Dy2InGa3 (Cmcm), (110) surface by ML-r²SCAN -> vacuum work function 3.86 eV
P4/mbm RbAlF4(001) on I41/amd HfSiO4(100) by ML-r²SCAN+rVV10 with HSE06 band edges -> VBM of the film relative to the substrate 1.69 eV
CsKRbH₆Rh (Fm-3m) by ML-r²SCAN -> electron effective mass m* 0.69 m₀
Ta₅Nb₄Rh (P4/mmm) by ML-r²SCAN -> shear modulus 50 GPa
Hf₈Be₂Tl₂O₁₉ (P6₃/mmc) by ML-r²SCAN -> static relative permittivity 24.1
CrCO₃ (R-3c) by ML-r²SCAN+U -> orientation-averaged linear expansion coefficient α(300 K) 6.7 ppm/K
PdCu on H-terminated diamond(111) by ML-r²SCAN with HSE06 band edges (remark: this method failed a lab check) -> φ_Bn 4.70 eV
ZrTe₂/single-layer GaSe by ML-r²SCAN+rVV10 -> energy per unit area to separate the interface into unrelaxed slabs 0.24 J/m^2